Estimated by a model fitted to DFT

trigonal Ag2F(01-11)/orthorhombic YGe3(010) was studied in ML-r2SCAN+rVV10, where its ideal work of separation (W_sep) equals 2.85 J m-2.
Within ML-r2SCAN+rVV10, Fm-3m Au(110) on I-42d CaGeN2(110) (remark: this method failed a lab check: work of separation) is found to have an ideal work of separation (W_sep) of 1.39 J m-2.
cubic TiW(100) [bcc (100)]/tetragonal Bi2OS2(001) was studied in ML-r2SCAN+rVV10 (remark: this method failed a lab check: work of separation), where its ideal work of separation (W_sep) equals 3.17 J m-2.
Within ML-r2SCAN+rVV10, monoclinic GdNbO4(110)/cubic TiPtGe(110) is found to have an ideal work of separation (W_sep) of 1.87 J m-2.
Within ML-r2SCAN+rVV10, Fm-3m LaTe(100) on Fm-3m PbSe(100) (remark: this method failed a lab check: work of separation) is found to have an ideal work of separation (W_sep) of 1.2 J m-2.
Within ML-r2SCAN+rVV10, Cmcm LaRh(010) on P63/mmc Ru2B3(10-11) is found to have an ideal work of separation (W_sep) of 3.1 J m-2.
Within ML-r2SCAN+rVV10, Pm-3m TmAu(110) on I4/mmm NbGa3(101) is found to have an ideal work of separation (W_sep) of 2.6 J m-2.
Within ML-r2SCAN+rVV10, Pm-3m ZrRu(110) on Fm-3m CeO2(111) (remark: this method failed a lab check: work of separation) is found to have an ideal work of separation (W_sep) of 2.67 J m-2.
Within ML-r2SCAN+rVV10, I-42d CdSiAs2(101) on P3121 BaZnO2(01-12) is found to have an ideal work of separation (W_sep) of 0.78 J m-2.
Within ML-r2SCAN+rVV10, fcc Pb(100)/tetragonal CuBSe2(101) (remark: this method failed a lab check: work of separation) is found to have an ideal work of separation (W_sep) of 0.77 J m-2.
Within ML-r2SCAN+rVV10, the Ca(001)–TaN(10−11) (ε-TaN structure) interface (remark: this method has passed no lab check, and failed one on pairs that react) is found to have a separation work of 2.21 J m-2.
Within ML-r2SCAN+rVV10, scheelite-type CaZnF4(001)/cubic NaF(100) is found to have an ideal work of separation (W_sep) of 0.62 J m-2.
α-MoB(001)/hexagonal MoTe2(0001) was studied in ML-r2SCAN+rVV10 (remark: this method failed a lab check: work of separation), where its ideal work of separation (W_sep) equals 1.06 J m-2.
CuAu(101) on LaOBr(001) (matlockite structure) was studied in ML-r2SCAN+rVV10 (remark: this method failed a lab check: a work of adhesion's change between two substrates), where its separation work equals 0.41 J m-2.
tetragonal PtS(001)/cubic SrSe(100) was studied in ML-r2SCAN+rVV10, where its ideal work of separation (W_sep) equals 0.34 J m-2.
Within ML-r2SCAN+rVV10, cubic SiGe(110)/rhombohedral TiNb3O6(10-11) is found to have an ideal work of separation (W_sep) of 1.59 J m-2.